Values estimated by a neural network

crystal  method  remark  hole barrier from the first layer into the second [eV]
In0.0625Al0.9375P/Al0.5Ga0.5As0.0625P0.9375, strained to In0.375Ga0.625P (001)  ML-HSE06 with spin–orbit coupling  this method failed a lab check  -0.31
In0.375Al0.625P/Al0.375Ga0.625As, strained to GaAs (001)  ML-HSE06 with spin–orbit coupling  this method failed a lab check  -0.60
Al0.5625Ga0.4375P/GaAs0.6875P0.3125 on GaAs(001)  ML-HSE06 with spin–orbit coupling  this method failed a lab check  -0.55
GaAs/In0.0625Al0.8125Ga0.125As0.4375P0.5625, strained to GaAs (001)  ML-HSE06 with spin–orbit coupling  this method failed a lab check  0.66
Ge0.96875Sn0.03125/AlAs0.8125P0.1875, strained to GaAs (001)  ML-HSE06 with spin–orbit coupling  this method failed a lab check  1.39
Zn0.3125Cd0.6875Se/Hg0.125Cd0.875S0.6875Se0.3125 on GaSb(001)  ML-HSE06 with spin–orbit coupling  this method failed a lab check  0.21
In0.875Ga0.125As0.375P0.625/InAs0.8125P0.1875, strained to InP (001)  ML-HSE06 with spin–orbit coupling  this method failed a lab check  -0.28
GaAs0.6875P0.3125/In0.4375Ga0.5625As0.4375P0.5625, strained to GaAs0.5625P0.4375 (001)  ML-HSE06 with spin–orbit coupling  this method failed a lab check  -0.03
InN/In0.0625Ga0.9375N, strained to GaN (0001)  ML-HSE06 with spin–orbit coupling  this method failed a lab check  0.76
In0.75Al0.1875Ga0.0625As/InP on AlP0.9375Sb0.0625(001)  ML-HSE06 with spin–orbit coupling  this method failed a lab check  0.48
In0.5625Ga0.4375As/Zn0.875Cd0.125S0.5Te0.5, strained to InP (001)  ML-HSE06 with spin–orbit coupling  this method failed a lab check  0.44
In0.0625Ga0.9375As0.625P0.375/Al0.0625Ga0.9375As0.25P0.75, strained to GaAs (001)  ML-HSE06 with spin–orbit coupling  this method failed a lab check  0.11